# Values estimated by a neural network for possibly hypothetical materials (not simulated directly)

crystal	symmetry	case	theory	remark	result
P63/mmc YCuO2 (10-10) with a P4/nmm NdOCl (001) overlayer	-	-	ML-r2SCAN+rVV10	this method failed a lab check	work of separation 0.5 J/m²
Sr3Ti5Mo3O11	P4mm	-	ML-DFT (r2SCAN)	without LO-TO splitting	highest zone-center phonon 690 cm⁻¹
AlSiCN	Pmc21	-	ML-r2SCAN+rVV10	-	electron effective mass 0.4 electron masses
interface of GaAs with Al0.4375Ga0.5625As0.9375Sb0.0625, coherently strained to (001)-oriented In0.25Ga0.75As	-	-	ML-HSE06 + spin-orbit coupling	this method failed a lab check	hole barrier from the first layer into the second 0.2 eV
trigonal LaMo2O6	P-31m	(0001) facet	ML-DFT (r2SCAN)	-	surface energy 1.1 J/m²
Se0.53Ga0.3Ge0.11Si0.06 glass	-	-	ML-DFT (r2SCAN)	a learned potential made the glass	static dielectric constant 12
tetragonal BaCe2MgTi3Bi8	I4/mmm	-	ML-r2SCAN+rVV10	-	formation energy -0.6 eV per atom
Mn2CdSiS4	I-42m	-	ML-hybrid DFT (HSE06)	-	electronic permittivity 5.6
Al0.44Ta0.38Ti0.1Si0.08Ox glass	-	-	ML-DFT (r2SCAN)	a learned potential made the glass	formation energy -3.0 eV/atom
AcPd2	Cmcm	(112) surface	ML-RPBE	-	adsorption energy of H by RPBE -0.3 eV
tetragonal ZnBe2Cl6	I-42d	-	ML-DFT (r2SCAN)	-	mean lattice thermal conductivity with one isotope of each element at 300 K by the Boltzmann equation in r2SCAN 0.8 W/(m K)
kamiokite (Fe2Mo3O8)	-	iron vacancy (v_Fe) diffusion, ion charge: 2, path: the easiest	ML-HSE06 on a learned potential's paths	-	migration barrier 1.1 eV